Output of a DFT surrogate:

We ran an ML model of a learned potential on amorphous As<sub>32</sub>Te<sub>50</sub>Se<sub>18</sub> and found that its dens. is 5.17 g/cc.
We ran an ML model of a learned potential on amorphous Sc<sub>0.41</sub>Al<sub>0.4</sub>Ti<sub>0.19</sub>O<sub>1.045</sub>N<sub>0.367</sub> and found that its dens. is 3.66 g/cc.
We ran an ML model of a learned potential on amorphous Si<sub>0.53</sub>Mg<sub>0.47</sub>O<sub>1.25</sub>N<sub>0.187</sub> and found that its dens. is 2.68 g/cc.
We ran an ML model of a learned potential on amorphous 63SiO<sub>2</sub>-20.5Al<sub>2</sub>O<sub>3</sub>-16.4Y<sub>2</sub>O<sub>3</sub> (mol%) and found that its dens. is 3.16 g/cc.
We ran an ML model of a learned potential on amorphous As26Si21Se41Te12 and found that its dens. is 3.75 g/cc.
We ran an ML model of a learned potential on amorphous As71Sr29 oxide and found that its dens. is 3.95 g/cc.
We ran an ML model of a learned potential on amorphous Si<sub>0.89</sub>Sr<sub>0.11</sub>O<sub>1.646</sub>N<sub>0.163</sub> and found that its dens. is 2.57 g/cc.
We ran an ML model of a learned potential on amorphous 33.3Al<sub>2</sub>O<sub>3</sub>-37.3TiO<sub>2</sub>-29.3SiO<sub>2</sub> (mol%) and found that its dens. is 3.06 g/cc.
When amorphous Ge<sub>32</sub>Te<sub>56</sub>Se<sub>12</sub> is calculated with an ML model of a learned potential, the dens. is 5.11 g/cc.
We ran an ML model of a learned potential on amorphous As68Mg32 oxide and found that its dens. is 3.51 g/cc.
When amorphous Ga26Si30Se44 is calculated with an ML model of a learned potential, the dens. is 4.03 g/cc.
We ran an ML model of a learned potential on amorphous 52SiO<sub>2</sub>-26MgO-22CaO (mol%) and found that its dens. is 2.75 g/cc.